crystal	method	remark	energy of formation (E_form) [eV/atom]
amorphous aluminum lanthanum silicon oxide (La/(Al+La+Si) = 0.29, Si/(Al+La+Si) = 0.25)	ML-r2SCAN	a learned potential made the glass	-3.3
amorphous Ga–Ge–Te–Se (4 at.% Ga, 8 at.% Ge, 17 at.% Te and 71 at.% Se)	ML-r²SCAN+D3	a learned potential made the glass	0.0
amorphous As64Ta36 oxynitride with 20% N	ML-r2SCAN	a learned potential made the glass	-2.0
amorphous Se14S86	ML-r²SCAN+D3	a learned potential made the glass	0.0
amorphous Ge–Si–Te–S (15 at.% Ge, 12 at.% Si, 44 at.% Te and 29 at.% S)	ML-r²SCAN+D3	a learned potential made the glass	-0.2
amorphous Ge–As (86 at.% Ge and 14 at.% As)	ML-r²SCAN+D3	a learned potential made the glass	-0.1
amorphous As–Te (34 at.% As and 66 at.% Te)	ML-r²SCAN+D3	a learned potential made the glass	0.1
amorphous As–Sb–Te (11 at.% As, 4 at.% Sb and 85 at.% Te)	ML-r²SCAN+D3	a learned potential made the glass	0.1
amorphous As16Ge15Te40Se29	ML-r²SCAN+D3	a learned potential made the glass	0.0
amorphous Si89Al7Sc4 oxynitride with 26% N	ML-r2SCAN	a learned potential made the glass	-2.4
amorphous Si–As (16 at.% Si and 84 at.% As)	ML-r²SCAN+D3	a learned potential made the glass	-0.1
amorphous TeTaMgON (24 at.% Te, 9.3 at.% Ta, 2.5 at.% Mg, 44.9 at.% O and 19.3 at.% N)	ML-r2SCAN	a learned potential made the glass	-1.5
amorphous SiAlON (28.2 at.% Si, 8 at.% Al, 54.9 at.% O and 8.9 at.% N)	ML-r2SCAN	a learned potential made the glass	-2.6
amorphous SiTiYON (18 at.% Si, 11 at.% Ti, 7.7 at.% Y, 50.6 at.% O and 12.7 at.% N)	ML-r2SCAN	a learned potential made the glass	-2.7
amorphous As79Ta15Sc6 oxynitride with 36% N	ML-r2SCAN	a learned potential made the glass	-1.5
amorphous Sb12Si4Se84	ML-r²SCAN+D3	a learned potential made the glass	0.0
amorphous Ga–Si–S (54 at.% Ga, 29 at.% Si and 17 at.% S)	ML-r²SCAN+D3	a learned potential made the glass	-0.4
amorphous SiAlScON (20.7 at.% Si, 13.8 at.% Al, 3.8 at.% Sc, 49.3 at.% O and 12.3 at.% N)	ML-r2SCAN	a learned potential made the glass	-2.6
amorphous Ga54Mg26La20 oxide	ML-r2SCAN	a learned potential made the glass	-2.7
amorphous Si–Te (35 at.% Si and 65 at.% Te)	ML-r²SCAN+D3	a learned potential made the glass	0.0
amorphous Si–Sb–Se (12 at.% Si, 44 at.% Sb and 44 at.% Se)	ML-r²SCAN+D3	a learned potential made the glass	-0.1
amorphous Ge–As–S (42 at.% Ge, 11 at.% As and 47 at.% S)	ML-r²SCAN+D3	a learned potential made the glass	-0.1
amorphous silicon lanthanum oxide (La/(Si+La) = 0.41)	ML-r2SCAN	a learned potential made the glass	-3.3
amorphous Si–As–S (19 at.% Si, 14 at.% As and 67 at.% S)	ML-r²SCAN+D3	a learned potential made the glass	-0.4
amorphous SiAlTaON (18.9 at.% Si, 14.7 at.% Al, 4.2 at.% Ta, 46 at.% O and 16.2 at.% N)	ML-r2SCAN	a learned potential made the glass	-2.4
amorphous Ga–Ge–Se (8 at.% Ga, 35 at.% Ge and 57 at.% Se)	ML-r²SCAN+D3	a learned potential made the glass	-0.2
amorphous SiTaTiON (23 at.% Si, 8.9 at.% Ta, 2.4 at.% Ti, 51.3 at.% O and 14.5 at.% N)	ML-r2SCAN	a learned potential made the glass	-2.4
amorphous silicon aluminum yttrium oxide (Al/(Si+Al+Y) = 0.43, Y/(Si+Al+Y) = 0.13)	ML-r2SCAN	a learned potential made the glass	-3.1
amorphous LaSiYON (23.3 at.% La, 12.5 at.% Si, 4.4 at.% Y, 46 at.% O and 13.7 at.% N)	ML-r2SCAN	a learned potential made the glass	-3.0
amorphous Ge–As–Te–Se (12 at.% Ge, 28 at.% As, 43 at.% Te and 17 at.% Se)	ML-r²SCAN+D3	a learned potential made the glass	0.1
amorphous Ge31Sb18Te51	ML-r²SCAN+D3	a learned potential made the glass	0.0
amorphous As35Sb21Se30Te14	ML-r²SCAN+D3	a learned potential made the glass	0.0